# Estimates from a network trained on simulations for possibly hypothetical materials

Formula; Theory; Remark; Young's modulus [GPa]
indium-germanium-tellurium-selenium glass (32 at.% In, 9 at.% Ge, 56 at.% Te and 3 at.% Se); ML-r2SCAN+rVV10; a learned potential made the glass; 27